ML estimates.

Compound & Space group & Theory & Result \\
\hline
GdLuInCoO$_{6}$ & No. 4 & ML-DFT-HSE06 & largest atomic moment 7.1 μB \\
W$_{5}$Se$_{6}$ & No. 193 & ML-DFT-r2SCAN & vibrational free energy (200 K) 8.2 meV/atom \\
GaAl$_{3}$Sb$_{3}$P & No. 31 & ML-r2SCAN+rVV10 & cohesive energy 3.61 eV/atom \\
Y12Ir5Bi & Immm & ML-DFT-r2SCAN & resistivity times mean free path along worst axis 49.3 ×10⁻¹⁶ Ω m² \\